AlRbI3 (P2_1/c, No. 14) by ML-r2SCAN+rVV10 -> splitting of the top two valence bands 0.001 eV
CsV3O6(PoO3)2 (P63) by ML-r2SCAN meta-GGA -> splitting of the top two valence bands 0.002 eV
KGe3AsP2 (Pmc2_1, No. 26) by ML-r2SCAN+rVV10 -> splitting of the top two valence bands 0.015 eV
PdPoBr2 (P-1, No. 2) by ML-r2SCAN+rVV10 -> splitting of the top two valence bands 0.173 eV
Bi3AgO4Cl2 (C2/m, No. 12) by ML-r2SCAN+rVV10 -> splitting of the top two valence bands 0.283 eV
Te13H11ClO3 (R3, No. 146) by ML-r2SCAN+rVV10 -> splitting of the top two valence bands 0.037 eV
Cs4CoCd3F12 (Im-3m) by ML-r2SCAN meta-GGA -> splitting of the top two valence bands 0.004 eV
AgNaKP (P2_1/m, No. 11) by ML-r2SCAN+rVV10 -> splitting of the top two valence bands 0.087 eV
MoUNaO6 (P-31c, No. 163) by ML-r2SCAN meta-GGA -> splitting of the top two valence bands 0.000 eV
HgNaO (Pmmn, No. 59) by ML-r2SCAN+rVV10 -> splitting of the top two valence bands 0.569 eV
Cd2AlGe2P7 (P-3m1, No. 164) by ML-r2SCAN meta-GGA -> splitting of the top two valence bands 0.064 eV
NiTi2F12 (P-1, No. 2) by ML-r2SCAN+rVV10 -> splitting of the top two valence bands 0.010 eV